Estimated by a model fitted to DFT

Within estimated r2SCAN+rVV10, V(110) deposited on Sn-terminated Zr2SnC(0001) (remark: this method has passed no lab check, and failed one on pairs that react) is found to have an interfacial cleavage energy of 3.69 J m⁻².

Within estimated r2SCAN+rVV10, a film of tetragonal Zr2Si(101) on tetragonal Sr2TiO4(110) (remark: this method failed a lab check: work of separation) is found to have a work of separation (WoS) of 1.68 J m⁻².

Within estimated r2SCAN+rVV10, Sn(100) deposited on ZnF2(100) (remark: this method has passed no lab check, and failed one on pairs that react) is found to have an interfacial cleavage energy of 0.32 J m⁻².

a film of tetragonal CoSn2(100) on hexagonal AlB2(0001) was studied in estimated r2SCAN+rVV10, where its work of separation (WoS) equals 1.43 J m⁻².